Properties predicted by machine learning.

KLuMnS3 (Cmcm) by ML-DFT-r2SCAN → DOS effective mass md* of the conduction band 3 mₑ
Hg3TeSe2F6 (P-1) by ML-r2SCAN+U → DOS effective mass md* of the conduction band 1.2 mₑ